## orthorhombic CoPtTaV (No. 47)
ML-r²SCAN results
heat of formation: -0.38 eV per atom